# Estimates from a network trained on simulations for known or invented materials (not calculations)

We ran ML-PBE0 on RaSrDy4O8 (space group Pmc21) and found that its static dielectric constant is 20.3. We ran ML-r²SCAN and r²SCAN+rVV10 on RbInTeSe (space group Ima2) and found that its static dielectric constant is 8.8. We ran ML-PBEsol+U on FeTmCuS3 (space group Cmcm) and found that its static dielectric constant is 17.5. When CdAlSbPo (space group R3m) is calculated with ML-HSE06, the static dielectric constant is 12.4. We ran ML-r²SCANh on HgV2O6 (mercury(II) metavanadate) (space group Pbca) and found that its static dielectric constant is 21.2. When MnCrW(PO4)3 (space group P21) is calculated with ML-r²SCAN+U and HSE06, the static dielectric constant is 8.3. When Ba2Cu2B2Pt3O12 (space group C2/m) is calculated with ML-r²SCAN, the static dielectric constant is 11.9. We ran ML-r²SCAN+U and PBEsol+U on Gd2Cr(SeO4)2(TeO3)2 (space group P-1) and found that its static dielectric constant is 10.2.